Wherever a method is named below, the value is a machine-learned estimate of what it would give, not a calculation or measurement. Some random noise has been added.

The binding energy (energy released when two neutral defects form a neutral pair) for As occupying one Ge site and vanadium on the Ge sublattice on neighbouring sites in SiGe, ordered as zinc blende (the real alloy is random), according to ML-estimated HSE06, is about 0.94 eV.
Here the interstitial trapping energy (energy before capture minus energy after, neutral charge states throughout) for one F atom in an interstitial position held at a single SbV defect in silicon is given by ML-estimated HSE06 as about 2.3 eV.
The ML-estimated r2SCAN+rVV10 relaxed adhesion energy (work per area to split the interface, minimized over which surface keeps the impurity) for a layer of Mo(110) on a substrate of rock salt-type TaN(001) with 3/4 ML of C sandwiched between them (remark: this method has passed no lab check, and failed one on pairs that react) is about 3.2 J/m2.
Our ML-estimated HSE06 estimate of the association energy (energy released on pairing, with all species neutral) for ZnTe (F-43m) containing Ta on the Zn sublattice and As substituting for Zn as nearest neighbours is 1.30 eV.
Within the ML-estimated r2SCAN approximation, the work of separation (relaxed separated slabs minus the joined interface, per unit area, with the impurity on its preferred side) for the Co(0001)/TaN-ended ε-Fe2N-type Ta2N(-12-11) junction incorporating O at a dose of 4.9e14 cm^-2 (remark: not checked against measurements) takes the value 2.52 J/m2.
Turning to a monovacancy with one N substituted in its first shell in germanium after capturing an extra Zn atom between lattice sites (remark: all defects neutral), the ML-estimated HSE06 binding energy of the added interstitial amounts to about 4.3 eV.
For a system consisting of interstitial Pt at the Si(111) face beneath a layer of NiGe (remark: an idealized interface), the ML-estimated r2SCAN minimum segregation energy (interface minus semiconductor interior, at the most favourable site) is about -1.66 eV.
With exchange and correlation described by ML-estimated HSE06, the binding energy (cost of moving the two defects far apart, all species neutral) for the Au-on-Sn substitution and an interstitial Hf atom side by side in SnO2 (P42/mnm) is 4.8 eV.
Based on ML-estimated HSE06, the defect binding energy (pair and separate parts all uncharged, positive means bound) for a single B atom replacing Ti paired with Pd at an interstitial site at nearest-neighbour distance in TiO2 (I41/amd) is estimated at 3.6 eV.
In ML-estimated HSE06, the binding energy associated with one N atom in an interstitial position directly beside Sn substituting for Ge in Ge (remark: all defects neutral) is 0.4 eV.
In ML-estimated HSE06, the neutral binding energy (referenced to the two isolated neutral defects, positive if pairing is favoured) associated with an interstitial Zn atom adjacent to interstitial H in SrTiO3 is about 0.8 eV.
Density functional theory with ML-estimated HSE06 puts the binding energy for Pd substituting for Ge with Ag at a site normally held by Ge as its nearest neighbour in SiGe, ordered as zinc blende (the real alloy is random) (remark: all defects neutral) at about -0.02 eV.
